Output of a DFT surrogate for possibly hypothetical materials:

rhenium(10-10) contact to single-layer h-BN by ML-r²SCAN+rVV10 with HSE06 band edges (remark: this method failed a lab check) → electron barrier 2.43 eV
ZnTe, tellurium-on-zinc antisite (Te_Zn) by ML-DD-RSH-CAM (remark: further charges may be stable) → transition level above valence band (+1/0) 0.75 eV
Cd2ZnSeS2 in R3c by ML-r²SCAN → mean lattice thermal conductivity with one isotope of each element at 300 K by the Boltzmann equation in r2SCAN 7.0 W/(m K)
InAlZn3N4 in C222_1, #20 by ML-r²SCAN → formation energy -0.37 eV/atom
FeSeTe in P2_1/c, #14, for T = 300 K by ML-r²SCAN → isotopically pure lattice thermal conductivity 10.1 W/(m K)
FeBaSe2 in Cmcm, #63, neutral selenium vacancy (V_Se), Se-rich regime by ML-r²SCAN → formation energy 3.50 eV
Sr5Rh6Ge6 in Im-3m, (211) surface by ML-r²SCAN → work function 2.91 eV
tantalum carbide/aluminum arsenide (001) stack by ML-r²SCAN → interface energy 1.46 J/m²
tetragonal Nb5Te4(110)/monoclinic indium germanate (010) interface by ML-r²SCAN+rVV10 (remark: this method failed a lab check) → work of separation 1.09 J/m²
trigonal silicon nitride (10-10)/monoclinic tantalum oxynitride (100) interface by ML-r²SCAN+rVV10 (remark: this method failed a lab check) → work of separation 2.64 J/m²
monolayer GaTe on RuAl(110) by ML-r²SCAN+rVV10 → unrelaxed work of separation 1.36 J/m²
amorphous Si67Al17Mg8Zr8 oxide by ML-r²SCAN+rVV10 (remark: a learned potential made the glass) → density 2.63 g/cm³